# A fitted model's guesses for known or invented materials

At the ML-r2SCAN level, Co5Pd3 (P4/mmm) shows a log-log slope of magnetic moment versus volume of 0.34. At the ML-r2SCAN level, CuTaO3F (P-1) shows a log-log slope of magnetic moment versus volume of 0.07. According to ML-r2SCAN, Sc$_3$Co$_4$Ga$_2$ (C2/m) has a log-log slope of magnetic moment versus volume of 1.42. At the ML-r²SCAN+rVV10 level, Ca2AlCrTe5 (Cmc21) shows a log-log slope of magnetic moment versus volume of 0.27. At the ML-r2SCAN level, CaFe$_2$C$_2$ (I4/mmm) shows a log-log slope of magnetic moment versus volume of 2.79. At the ML-r²SCAN+U level, Y2NiO4 (I4/mmm) shows a log-log slope of magnetic moment versus volume of 0.13. According to ML-r2SCAN, Mn$_4$Si (I4/m) has a log-log slope of magnetic moment versus volume of 1.19. According to ML-r2SCAN, Mn5Ru3 (Cmmm) has a log-log slope of magnetic moment versus volume of 0.91.